Estimates from a network trained on simulations for possibly hypothetical materials.

According to ML-r2SCAN+rVV10, the (100) BrTl surface [F-43m] has an ionization energy of 5.75 eV. At the ML-RPBE level, the (112) Pt<sub>2</sub>RhSb surface [P4/mmm] shows an adsorption energy of H by RPBE of -0.48 eV. According to ML-r2SCAN meta-GGA, AlCu<sub>6</sub>Ni<sub>5</sub> [Immm] has a predicted band gap of 0.00 eV. According to ML-r2SCAN meta-GGA, Ta<sub>2</sub>B in contact with CdZnTe<sub>2</sub>(001) has an interface energy of 1.43 J/m². At the ML-rev-vdW-DF2 level, the (0001) surface of SnS2 [P-3m1] shows an ionization energy of 6.98 eV. According to ML-r2SCAN meta-GGA, the a-Al<sub>2</sub>O<sub>3</sub>/NbCd interface (remark: a learned potential made the glass) has a unrelaxed work of separation of 0.71 J/m². According to ML-r2SCAN+rVV10 with HSE06 band edges, H in an interstitial position in O<sub>8</sub>P<sub>2</sub>W [C2/m] (remark: further charges may be stable) has a transition level above valence band (+1/0) of 2.63 eV. According to ML-r2SCAN meta-GGA, Bi<sub>2</sub>LaMn [P4/nmm] has a formation energy of -0.65 eV per atom. According to ML-r2SCAN meta-GGA, the (01-15) C<sub>3</sub>Ge<sub>2</sub>Ti<sub>5</sub> surface [R-3m] has a surface energy of 2.21 J/m². According to ML-r2SCAN+rVV10 with HSE06 band edges, the Sn-terminated CaSnO<sub>3</sub>(010) (orthorhombic perovskite structure)–Fe(110) interface has an electron barrier of 1.05 eV. According to ML-r2SCAN meta-GGA, RhSSc<sub>2</sub> [Cmcm] has a formation energy of -1.47 eV per atom. According to ML-r2SCAN meta-GGA, the (010) P<sub>6</sub>Pt<sub>2</sub>Rh surface [Pbca] has a work function of 5.25 eV.